Estimates for ideal, clean interfaces

crystal  functional  remark  result
orthorhombic Cu2GeTe3(010)/rhombohedral Ti8C5(01-15) junction  ML-estimated r2SCAN+rVV10  -  interface separation energy 2.07 J/m²
tetragonal TiH2(101)/tetragonal AgInSe2(103) junction  ML-estimated r2SCAN+rVV10  this method failed a lab check: work of separation  interface separation energy 1.04 J/m²
cubic Cu(110)/cubic FeRh(110) junction  ML-estimated r2SCAN+rVV10  -  interface separation energy 3.53 J/m²
Pd(001)/InTaO4(010) (wolframite structure) interface  ML-estimated r2SCAN+rVV10  this method failed a lab check: a work of adhesion's change between two substrates  work of interfacial separation per unit area 1.45 J/m²